Calculated results with some random noise added

Crystal	Space group	Case	Method	Remark	Result
cubic Sc2O3	Ia-3	Zr_Sc-V_O pair	approximate HSE06	-	(+1/0) level measured from the valence band maximum 4.83 eV
Al2O3	C2/m	+4 state of the Ge interstitial, θ-phase	approximate HSE06	In r2SCAN a form with the displaced host atom further from the guest, or the host further rearranged, lies up to 0.2 eV below the lowest compact form	migration barrier (along [0 1 0]) 1.36 eV
monoclinic Ga2O3	-	one Mg atom in place of a host Ga atom next to the Si-on-Ga substitution	approximate HSE06	-	+1/0 ionization level above the VBM 0.89 eV
monoclinic HfO2	P21/c	nearest-neighbor pair of a Sr_Hf substitution and C substituting for O	approximate HSE06	-	binding energy (attraction positive) for C_O(0) + Sr_Hf(-2) → C_O–Sr_Hf(-2) 0.73 eV
zinc-blende SiGe	-	nearest-neighbor pair of a missing germanium atom and boron replacing a germanium atom, an ordered alloy	approximate HSE06	B_Ge–v_Ge(-2) can rearrange into a lower defect; B_Ge–v_Ge(-3) can rearrange into a lower defect; at or just beyond a band edge in HSE06	thermodynamic -2/-3 level above the valence band 0.89 eV
Au	Fm-3m	Zn migration by the vacancy mechanism, fcc, on Au's site, paired with a vacancy of Au	approximate r2SCAN	-	long-range migration barrier (in all three dimensions) 0.33 eV
monoclinic ZrO2	-	single O vacancy directly beside one Ca atom in place of a host Zr atom	approximate HSE06	-	binding energy associated with Ca_Zr(-2) + v_O(0) → Ca_Zr–v_O(-2) 0.09 eV
Si2N2O	Cmc21	Ta atom at an interstitial site [+2], orthorhombic, unpaired electrons: 3	approximate r2SCAN	-	diffusion barrier (along [0 0 1]) 1.25 eV
Al	Fm-3m	Ge_Al + V_Al complex, fcc	approximate r2SCAN	-	rate-limiting migration barrier (in all three dimensions) 1.04 eV
rutile TiO2	-	Mo(i) with charge +6	approximate HSE06	r2SCAN's barrier changed by +0.97 eV from the smaller supercell to the larger, so it may not be converged in the cell's size	diffusion barrier (along [1 -1 0]) 1.29 eV
ZrSiO4	I41/amd	migration of interstitial chromium, zircon-type, charge +3, unpaired electrons: 3	approximate r2SCAN	-	long-range migration barrier (along [0 0 1]) 1.22 eV
C	Fd-3m	P_C-Sn_C complex	approximate HSE06	P_C–Sn_C(-1) may not be converged	ε(+1/-1) above the valence band maximum 4.14 eV
cubic BN	-	nearest-neighbor pair of S at a N site and O at a N site	approximate HSE06	-	ε(+2/0) above the valence band maximum 4.14 eV
α-quartz SiO2	P3221	nearest-neighbour pair of Ge on the Si sublattice and Al substituting for Si	approximate HSE06	-	complex binding energy with E_F at the conduction band's bottom -0.55 eV
InGaZnO4	-	S_int with charge 0, ordered crystalline	approximate r2SCAN	-	migration enthalpy (along [0 1 0]) 0.28 eV
InP	-	As_P bound to a nearest-neighbour P vacancy in charge state +1, zinc-blende	approximate HSE06	-	activation energy for migration (in all three dimensions) 2.5 eV
diamond cubic Si	Fd-3m	Sn at a site normally held by Si as a nearest neighbour of a single Zn atom replacing Si	approximate HSE06	-	transition level above valence band (-1/-2) 1.01 eV
In0.5Ga0.5As, with In and Ga in alternate (001) planes (the real alloy is mostly random)	-	P(i) with charge +1	approximate r2SCAN	-	energy barrier for diffusion (excluding formation) (within the (0 0 1) plane) 1.17 eV
wurtzite AlN	P63mc	zinc atom occupying an aluminum site beside beryllium substituting for aluminum	approximate HSE06	-	binding energy of the neutral pair -0.03 eV
rhombohedral YOF	-	Pd on interstitial sites with charge 0	approximate r2SCAN	-	long-range migration barrier (within the (0 0 1) plane) 1.47 eV
bulk 2H-WS2	-	Ta_W-V_W complex	approximate HSE06	Ta_W–v_W(-3) may not be converged	binding energy of the pair in charge state -3 -1.18 eV
beta-Si3N4	-	Mg substituting for Si next to one Si atom in place of a host N atom	approximate HSE06	-	energy of the -2/-3 transition above the valence band top 3.87 eV
bixbyite In2O3	-	Al_In-Mo_In complex	approximate HSE06	-	binding energy of the neutral pair -0.68 eV
wurtzite GaN	-	interstitial F and In occupying one Ga site on neighbouring sites	approximate HSE06	In_Ga–F_i can rearrange into a lower defect; F_i can rearrange into a lower defect	binding energy (positive if they attract) (between neutral defects) -0.01 eV
cuprite Cu2O	-	Mg on Cu's site next to interstitial H	approximate HSE06	the host may rearrange around Mg_Cu–H_i(0)	binding energy with pair and constituents neutral 2.03 eV
YF3	Pnma	La migration by the interstitial mechanism, orthorhombic, charge +3	approximate HSE06	In r2SCAN a form with the displaced host atom further from the guest, or the host further rearranged, lies up to 0.4 eV below the lowest compact form	energy barrier for diffusion (excluding formation) (within the (1 0 0) plane) 2.07 eV
Nb	Im-3m	B migration by the interstitial mechanism, bcc	approximate r2SCAN	-	migration energy (in all three dimensions) 1.01 eV
diamond-cubic Ge	-	P in place of one Ge atom paired with a F_i interstitial	approximate HSE06	-	binding energy when E_F lies at the valence band's top 0.17 eV
3C-SiC	F-43m	V_C defect immediately neighbouring the C monovacancy	approximate HSE06	-	position of the +1/0 level above the VBM 2.15 eV
ZnS	F-43m	Ar on interstitial sites [0], zinc-blende	approximate HSE06	The lowest form's or the saddle's largest moves, in the smaller cell and then in HSE06, add up to over 0.8 Å, so HSE06's value is less sure	migration energy (in all three dimensions) 0.05 eV